Estimates, from a fitted model

For each compound: ML-estimated highest Γ-point phonon frequency [cm⁻¹]; ML-estimated thermal conductivity [W/(m K)]; ML-estimated volume per atom [Å³/atom]; ML-estimated Young's modulus [GPa]; ML-estimated incompressibility [GPa]
Cu3Pt0.175N0.25O0.75, 650, 1.4, 12.35, 106, 131
BeGeAs₂, 560, 37, 19.59, 128, 78
SbAl3(BO3)4, 1400, 4.6, 9.63, 178, 137
MnPSe₁.₄₉S₁.₅₁, 570, 5.8, 22.3, 44.4, 33.2
Ba₂Si₃Rh, 450, 4.4, 25.7, 77, 49.2
CeBrO (Pmmn), 410, 2.5, 22.0, 71, 47.4
BiCo₂InO₆ (bismuth cobalt indium oxide), 660, 3.2, 11.71, 159, 144
Mg3Te0.75Se0.25O6, 820, 4.3, 10.73, 196, 141